A fitted model's guesses for real and hypothetical materials (not calculations).

crystal & space group & functional & estimated band gap [eV] \\
\hline
RbCdBr & #129 & ML-r²SCAN+rVV10 & 0.00 \\
Pd$_8$AsTe$_2$ & #12 & ML-r2SCAN & 0.00 \\
Sc4MoRh2Pd & R-3m & ML-r2SCAN & 0.00 \\
Nb3PaC4 & C2/m & ML-PBEsol & 0.00 \\
Sr$_3$V$_2$H$_{11}$Pd$_2$ & #194 & ML-OFR2 & 0.00 \\
VNi8B2 & C2/m & ML-r2SCAN & 0.00 \\
NpYTl$_2$Se$_4$ & #10 & ML-r²SCAN+rVV10 & 0.99 \\
Hf$_4$CO$_3$ & #139 & ML-r2SCAN & 0.00 \\
IrV$_3$Nb$_2$ & #194 & ML-r2SCAN & 0.00 \\
Ni$_3$Y$_8$CaF$_{32}$ & #12 & ML-r²SCAN+U & 5.34 \\
NpRb$_2$O$_2$Br$_4$ & #12 & ML-r²SCAN+U & 1.80 \\
K2RbHgGe2F12 & Pbca & ML-r2SCAN & 2.38 \\
Sn$_2$GaMg$_3$ & #15 & ML-r2SCAN & 0.00 \\
Ti4PdC2 & Cmcm & ML-r2SCAN & 0.00 \\
Ir$_8$Ru & #139 & ML-r2SCAN & 0.00 \\
In4Ni3Ag3Bi9Ir & Cmmm & ML-r²SCAN+rVV10 & 0.00 \\